Estimates, from a fitted model

# ML-estimated shear modulus [GPa]; ML-estimated formation enthalpy per atom [eV/atom]; ML-estimated Debye temperature [K]; ML-estimated highest optical phonon frequency [THz]
La5NiBiO13 | 50 -2.86 361 20.9
In6Sb | 10.4 -0.04 132 3.73
CuCdAlSe3 (F-43m, No. 216) | 22.5 -0.75 227 11.2
Ti0.6Ta0.4B1.92 | 260 -0.97 885 26.5
Yb6Co23 | 46.5 -0.14 286 8.15
Zn0.98Ba0.02S | 31.5 -1.07 334 9.64
Ti0.53Fe2.47 (P63/mmc, No. 194) | 79 -0.14 445 10.3
Nb2NiB2 | 169 -0.68 657 20.3
Zn3Ni | 47.5 -0.23 355 7.15
Al6FeNiPO10 | 76 -2.81 665 25.0
NaY(SiO3)2 (C2/c, No. 15) | 53 -3.30 558 32.3
Fe2Si2S7 | 23.6 -0.70 317 17.5
CeSb4O12 | 69 -1.95 451 25.8
V3Mo2.1Ti4.9 | 41.1 -0.10 319 8.59
AlGe2 | 36.3 -0.05 320 9.34
VMnI | 23.0 -0.40 215 9.20
Mn5Si0.27B2P0.73 | 116 -0.45 582 20.1
Ba0.92Rh4Sb5.5Ge6.5 | 59 -0.44 304 7.84
Fe0.6Cd2.4Ge0.9Sb0.1 | 30.9 0.02 215 7.43
Sr2Ca5Ta4C2O21 | 49.2 -3.08 406 40.4
In1.88Al0.12S3 | 22.9 -0.78 251 12.2
La2Fe3Ge6 | 52 -0.50 308 8.37
Mg0.08Al2Zn0.74Fe0.126Co0.054O4 | 103 -3.05 748 24.2
La3Sc2 | 17.5 -0.08 181 5.07
ZnSiSb2 | 33.2 -0.06 280 10.6
Nd0.96Sm0.04 | 16.3 -0.05 161 3.71
Cd2Ge | 25.9 0.01 231 4.32
H2AlC0.6N0.4 | 29.9 -0.39 591 75.5
Eu2Hf2O7 | 93 -3.71 437 22.0
Zr2.8Ni2Sn0.2 | 48.0 -0.49 293 7.80
Ba3Mn2O7 | 51 -2.63 372 20.8
TcAl3S8 (P213, No. 198) | 21.3 -0.98 321 15.5